Li2CoO2 (space group P-3m1) by ML-r2SCAN+U => density 4.0 g/cm³
Mg$_{4}$PdAu$_{3}$ (space group P4/mmm, No. 123) by ML-r2SCAN => ε″ (interband, 1 eV) 29